1. monolayer PtS2 on Sn(101): ML-r²SCAN+rVV10 rigid work of separation 0.48 J/m²
2. Ca(001)/Zr-ended CaZrO3(010) stack: ML-r²SCAN+rVV10 (remark: this method failed a lab check) interfacial cleavage energy 1.44 J/m²
3. InxGa1−xP (x = 0.5)/AlxGa1−xAs (x = 0.25) heterojunction (substrate: GaAs(001)): ML-HSE06 with spin–orbit coupling (remark: this method failed a lab check) conduction band discontinuity ΔEc (positive if higher in the second layer) 0.02 eV
4. Cu1 Mn1 Pt15 Ti2 Y3(101) surface in P4/mmm, no. 123: ML-DFT-r2SCAN electron work function 4.45 eV
5. Ta5W4Mn in P4/mmm, (100) surface: ML-DFT-r2SCAN O adsorption energy (r2SCAN) -2.66 eV
6. La6 Pd1 Te5(010) surface in C2/m, no. 12: ML-r²SCAN+rVV10 electron work function 2.96 eV
7. As3 Sb1 in Pmmn, no. 59: ML-DFT-r2SCAN formation energy 0.08 eV atom⁻¹
8. Cs2 Li4 Na1 Rb2 Ta3 Te12 in P-1, no. 2: ML-r²SCAN+rVV10 formation energy -0.90 eV atom⁻¹